Estimated by a model fitted to DFT

crystal  system  method  result
m-HfO2  complex of the potassium interstitial and indium at the hafnium position  estimated HSE06  pair binding energy ((In_Hf–K_i) (q = -2) from In_Hf (q = -1) + K_i (q = -1), positive = bound) 0.5 eV
anatase (TiO2)  complex of nitrogen at the oxygen position and boron at the titanium position  ML-predicted HSE06  pair binding energy (Fermi energy at the conduction band edge, positive = bound) 0.19 eV